Estimated by a model fitted to DFT

Q: What does ML-r²SCAN+rVV10 give for MoSi2(001) [I4/mmm] on top of V(100) [Im-3m]?
A: The work of separation is 4.47 J/m².

Q: What does ML-r²SCAN+rVV10 give for P63/mmc AuSn(10-11) on P21/m TaSe3(10-2)?
A: The work of separation is 0.78 J/m².